Calculated results with some random noise added

approximate HSE06 predicts that Sr on Hf's site next to Y on Hf's site in monoclinic HfO2 (remark: the host may rearrange around Sr_Hf–Y_Hf(0); the host may rearrange around Sr_Hf(+1)) has a binding energy of the complex formed via Sr_Hf(+1) + Y_Hf(-1) → Sr_Hf–Y_Hf(0) of 0.55 eV. approximate HSE06 gives the Ca_Al-O_N complex in 2H-AlN a +1/0 ionization level above the VBM of 0.56 eV. approximate HSE06 gives As at a Si site paired with a missing Si atom in diamond cubic Si (Fd-3m) (remark: the host may rearrange around v_Si(-2)) a binding energy (positive if they attract) (As_Si(+1) + v_Si(-2) → As_Si–v_Si(-1)) of 1.38 eV. approximate HSE06 predicts that the 1NN complex of Ga on the Zr sublattice with F on the O sublattice in monoclinic ZrO2 (remark: the host may rearrange around F_O–Ga_Zr(+2); the host may rearrange around Ga_Zr(+1)) has a binding energy (positive if they attract) (F_O(+1) + Ga_Zr(+1) → F_O–Ga_Zr(+2)) of 0.08 eV.